A fitted model's guesses for possibly hypothetical materials.

GaFeCu2O4 in #10, gallium–copper anti-site defect pair, charge: 0 by ML-DFT (r2SCAN) → energy to exchange two nearby atoms 2.34 eV